Rough figures, taken from calculations and perturbed at random

Formula, Symmetry, Case, Functional, Remark, Result
zinc-blende GaP, F-43m, Zn on Ga's site next to a vacancy of P, approximate HSE06 hybrid DFT, v_P can rearrange into a lower defect, binding energy (positive if they attract) (Zn_Ga(-1) + v_P(+1) → Zn_Ga–v_P(0)) 0.57 eV
zincite (zinc monoxide), -, (Mg_Zn + Na_Zn) complex, approximate HSE06 hybrid DFT, a level of Mg_Zn–Na_Zn(0) may be missing, transition level above valence band (0/-1) 0.43 eV
zinc blende indium monophosphide, "F-43m, no. 216", (Be_In + H_i) complex, approximate HSE06 hybrid DFT, -, binding energy (positive if they attract) (Fermi level at mid-gap) 1.31 eV
C, Fd-3m, "Na migration by the interstitial mechanism, diamond-cubic, charge +1", approximate r2SCAN meta-GGA, -, migration barrier (in all three dimensions) 1.76 eV
wurtzite GaN, P63mc, C on Ga's site next to C on N's site, approximate HSE06 hybrid DFT, -, transition level above valence band (+1/0) 1.01 eV
4H-carborundum, -, (B_C + F_C) complex, approximate HSE06 hybrid DFT, -, transition level above valence band (+2/0) 1.31 eV
TiSi2, Fddd, "N migration by the interstitial mechanism, C54", approximate r2SCAN meta-GGA, -, migration barrier (along [0 1 1]) 1.13 eV
2H-MoS2, P63/mmc, O on S's site next to a vacancy of Mo, approximate HSE06 hybrid DFT, -, transition level above valence band (-1/-2) 0.95 eV
wurtzite beryllium monoxide, -, (B_Be + B_Be) complex, approximate HSE06 hybrid DFT, -, transition level above valence band (+2/0) 6.29 eV
low quartz (silicon(IV) oxide), -, (Mg_Si + Cu_i) complex, approximate HSE06 hybrid DFT, Mg_Si–Cu_i(+1) can rearrange into a lower defect; Mg_Si–Cu_i can rearrange into a lower defect, transition level below conduction band (+2/+1) 7.51 eV
zinc blende aluminium arsenide, "F-43m, no. 216", "migration of the oxygen interstitial, q = -2", approximate r2SCAN meta-GGA, -, migration barrier (in all three dimensions) 2.28 eV
hafnium zirconate (HfZrO4), "Pc, no. 7", "(Al_Zr + C_O) complex, compositionally ordered alloy", approximate HSE06 hybrid DFT, the host may rearrange around Al_Zr–C_O(+5); Al_Zr–C_O(+5) may not be converged; the host may rearrange around C_O(+6); C_O(+6) may not be converged, binding energy (positive if they attract) (Al_Zr(-1) + C_O(+6) → Al_Zr–C_O(+5)) 2.47 eV
m-hafnium(IV) oxide, -, (Mg_Hf + F_i) complex, approximate HSE06 hybrid DFT, Mg_Hf–F_i can rearrange into a lower defect; F_i can rearrange into a lower defect, binding energy (positive if they attract) (Fermi level at mid-gap) -0.19 eV
c-diindium trioxide, -, (W_In + H_i) complex, approximate HSE06 hybrid DFT, -, binding energy (positive if they attract) (between neutral defects) -0.35 eV
wurtzite aluminium nitride, -, (B_Al + Li_Al) complex, approximate HSE06 hybrid DFT, the host may rearrange around B_Al–Li_Al(+2); the host may rearrange around B_Al–Li_Al(+1), transition level above valence band (+2/+1) 0.71 eV
InGaZnO4, P2/m, "N on O's site next to a vacancy of Zn, an ordered alloy", approximate HSE06 hybrid DFT, the host may rearrange around N_O–v_Zn(0); N_O–v_Zn can rearrange into a lower defect; the host may rearrange around v_Zn(0), binding energy (positive if they attract) (between neutral defects) 2.19 eV